Surrogate-model predictions

| Formula | Method | Remark | Work of separation [J/m²] |
|---|---|---|---|
| rhombohedral antimony (0001)/rhombohedral barium hexafluorostannate (11-20) interface | ML-estimated r2SCAN+rVV10 | this method failed a lab check: work of separation | 0.27 |
| Cu3Au(111) on Mo-ended MoB2(0001) (rhombohedral MoB2 structure) | ML-estimated r2SCAN+rVV10 | this method has passed no lab check, and failed one on pairs that react | 3.82 |
| bcc vanadium (110)/hexagonal tungsten disulfide (0001) interface | ML-estimated r2SCAN+rVV10 | this method failed a lab check: work of separation | 1.72 |
| tetragonal tantalum phosphide (101)/bcc chromium (110) interface | ML-estimated r2SCAN+rVV10 | - | 3.99 |
| tetragonal pentamolybdenum trisilicide (110)/orthorhombic GaO2H (100) interface | ML-estimated r2SCAN+rVV10 | this method failed a lab check: work of separation | 1.28 |
| C2/m TiO(20-1) on P4/nmm LaOCl(001) | ML-estimated r2SCAN+rVV10 | this method failed a lab check: work of separation | 0.61 |
| film of nickel monoaluminide (110) on CuAl2-structured ditantalum boride (101) | ML-estimated r2SCAN+rVV10 | this method has passed no lab check, and failed one on pairs that react | 3.89 |
| tetragonal Zr3Te (101)/L10 platinum manganese (110) interface | ML-estimated r2SCAN+rVV10 | - | 3.16 |
| P63/mmc Ti3Al(0001) on P-3m1 HfS2(0001) | ML-estimated r2SCAN+rVV10 | this method failed a lab check: work of separation | 1.78 |
| Fm-3m ScS(100) on Pm-3m SrHg(100) | ML-estimated r2SCAN+rVV10 | - | 0.91 |
| cubic TaIr3 (100)/bcc sodium (110) interface | ML-estimated r2SCAN+rVV10 | - | 1.74 |
| delafossite cuprous chromite (1-102)/spinel zinc rhodium oxide (110) interface | ML-estimated r2SCAN+rVV10 | - | 1.63 |
| rhombohedral nickel(II) sulfide (02-21)/chalcopyrite silver aluminum telluride (101) interface | ML-estimated r2SCAN+rVV10 | this method failed a lab check: work of separation | 0.53 |